Rough figures, taken from calculations and perturbed at random

{"formula": "β-Ga2O3", "sg": "C2/m", "case": "Mg-Mg pair (Mg(Ga)–Mg(Ga))", "xc": "approximate HSE", "association energy (energy cost of separating the pair) for E_F at the CBM [eV]": -0.91}
{"formula": "monoclinic HfO2", "case": "C-W pair (C(O)–W(Hf))", "xc": "approximate HSE", "remark": "C_O–W_Hf can rearrange into a lower defect", "association energy (energy cost of separating the pair) for C(O)[-1] + W(Hf)[+1] → (C(O)-W(Hf))[0] [eV]": 2.94}
{"formula": "baddeleyite (ZrO2)", "case": "Al-F pair (Al(Zr)–F(O))", "xc": "approximate HSE", "association energy (energy cost of separating the pair) for Al(Zr)[-1] + F(O)[+1] → (Al(Zr)-F(O))[0] [eV]": 0.66}
{"formula": "4H-SiC", "sg": "P63mc", "case": "Cl-F pair (Cl(C)–F(i))", "xc": "approximate HSE", "association energy (energy cost of separating the pair) for E_F at midgap [eV]": 2.01}
{"formula": "zinc-blende GaSb", "sg": "F-43m", "case": "Be on Ga's site next to interstitial H", "xc": "approximate HSE", "remark": "at or just beyond a band edge in HSE06", "(0/-2) transition level above the valence band [eV]": 0.82}
{"formula": "hexagonal GaN", "case": "As-As pair (As(N)–As(N))", "xc": "approximate HSE", "(+2/+1) double donor level above the valence band [eV]": 0.78}
{"formula": "2H-AlN", "case": "Sc-Y pair (Sc(Al)–Y(Al))", "xc": "approximate HSE", "association energy (energy cost of separating the pair) for Sc(Al)[0] + Y(Al)[0] + e⁻ → (Sc(Al)-Y(Al))[-1] [eV]": -0.07}
{"formula": "N4 Si3", "sg": "P63/m", "case": "migration of the As(N)–Va(N) pair, β-phase, q = +1", "xc": "approximate r²SCAN", "migration barrier height along [0 0 1] [eV]": 5.18}
{"formula": "alpha-quartz SiO2", "case": "B-vacancy pair (B(Si)–Va(O))", "xc": "approximate HSE", "association energy (energy cost of separating the pair) for B(Si)[-1] + Va(O)[0] → (B(Si)-Va(O))[-1] [eV]": -0.27}
{"formula": "MoS2", "sg": "P63/mmc", "case": "Ru migration by the interstitial mechanism, bulk 2H, charge 0", "xc": "approximate HSE", "remark": "At the highest saddle the closed shell isn't the lowest electronic state; If the spin changes on the way, to 2 unpaired electrons, the barrier in r2SCAN could be as low as 0.87 eV; If the spin changes on the way, to 2 unpaired electrons, the barrier in HSE06 could be as low as 0.78 eV", "migration barrier in the (0 0 1) plane [eV]": 1.25}
{"formula": "theta-Al2O3", "sg": "C2/m", "case": "Si on Al's site next to interstitial H", "xc": "approximate HSE", "association energy (energy cost of separating the pair) for E_F at the CBM [eV]": 0.24}
{"formula": "diamond cubic Si", "sg": "Fd-3m", "case": "Te on Si's site next to interstitial C", "xc": "approximate HSE", "association energy (energy cost of separating the pair) for Te(Si)[+2] + C(i)[0] → (Te(Si)-C(i))[+2] [eV]": 0.89}
{"formula": "zircon-type ZrSiO4", "case": "N-N pair (N(O)–N(O))", "xc": "approximate HSE", "(+1/0) donor level above the valence band [eV]": 2.21}
{"formula": "c-In2O3", "case": "Zr-vacancy pair (Zr(In)–Va(In))", "xc": "approximate HSE", "remark": "the host may rearrange around Zr_In–v_In(+1)", "association energy (energy cost of separating the pair) for Zr(In)[+1] + Va(In)[0] → (Zr(In)-Va(In))[+1] [eV]": 0.51}